At the ML-DFT (r2SCAN) level, TaBiZn2O6 (P21/c) (for T = 300 K) shows a median lifetime of heat-carrying phonons of 3.9 ps.
According to ML-DFT (r2SCAN), Sc4HfNi3 (P-4m2) has a volume-normalized absorption cross section of a small nanosphere in water (700–1350 nm) of 7.4 μm²/μm³.
At the ML-DFT (r2SCAN) level, Ta2Cr3FeW2C6 (P1) shows a spin polarisation at the Fermi level of -4 %.
According to ML-DFT (r2SCAN), RuCeGe3 (I4mm) has an absorptive part of the interband relative permittivity at 5 eV of 11.
At the ML-r²SCAN+rVV10 level, ScN2Se6 (P21/c) shows a Poisson's ratio (μ) of 0.30.
According to ML-DFT (r2SCAN), Li2BaS2 (P-3m1) has a F_vib(1000 K) of -333 meV per atom.
According to ML-DFT (r2SCAN), Ti3N2Se (P63/mmc) has a B/G of 1.5.
At the ML-r²SCAN+rVV10 level, CdBeTe2 (Pna21) (at 300 K) shows a lattice heat diffusivity of 4 mm²/s.
According to ML-r²SCAN shifted to the HSE06 gap, Ba4Se3F2 (C2/m) has a η_max of an ideal 0.5 μm thick solar cell (direct transitions only) of 2 %.
At the ML-r²SCAN and r²SCAN+rVV10 level, Cs4Sn2SbAu5Se (P-1) shows a largest ωLO among the polar modes of 213 cm-1.
According to ML-DFT (r2SCAN), GeAs2Te4 (P2) has a F_vib(100 K) of 11 meV per atom.
At the ML-r²SCAN+rVV10 level, LiLaSe2 (R-3m) shows a transverse acoustic velocity of 2.0 km/s.